Compound & Space group & Theory & Log moment slope with log volume \\
\hline
SrFe2Al2Ag & P4/mmm & ML-r2SCAN & 0.79 \\
Mn$_{2}$Pt$_{8}$P & P4/mmm, #123 & ML-r2SCAN & 0.40 \\
Sc$_{11}$Zn$_{4}$FeIr$_{5}$ & P4/mmm, #123 & ML-r2SCAN & 2.37 \\
CaCu$_{2}$Al$_{2}$Nb & P4/mmm, #123 & ML-r2SCAN & 2.07 \\
Ba$_{5}$Y$_{4}$Fe & P4/mmm, #123 & ML-r2SCAN & 0.48 \\
LiCo$_{4}$AgP & Cmmm, #65 & ML-r2SCAN & 0.79 \\
ZnCrF$_{5}$ & Immm, #71 & ML-r²SCAN+U & 0.07 \\
Nb$_{4}$NiSi & P4/mcc, #124 & ML-r2SCAN & 5.35 \\